At the ML-r2SCAN level, the Pt host with C solute at T = 650 K shows a free energy of segregation to grain boundaries of -0.34 eV. At the ML-r2SCAN level, the Al host with Be solute at T = 900 K shows a free energy of segregation to grain boundaries of -0.37 eV. According to ML-r2SCAN, the Ir host with Zr solute at T = 600 K has a free energy of segregation to grain boundaries of -0.77 eV. According to ML-r2SCAN, the W host with Sb solute at T = 500 K has a free energy of segregation to grain boundaries of -1.84 eV. At the ML-r2SCAN level, Ca in Cu at 800 K shows a free energy of segregation to grain boundaries of -1.33 eV. According to ML-r2SCAN, the Cu host with Au solute at T = 700 K has a free energy of segregation to grain boundaries of -0.32 eV. At the ML-r2SCAN level, Cr in Ta at 750 K shows a free energy of segregation to grain boundaries of -0.62 eV. At the ML-r2SCAN level, the Ni host with Hg solute at T = 600 K shows a free energy of segregation to grain boundaries of -0.80 eV.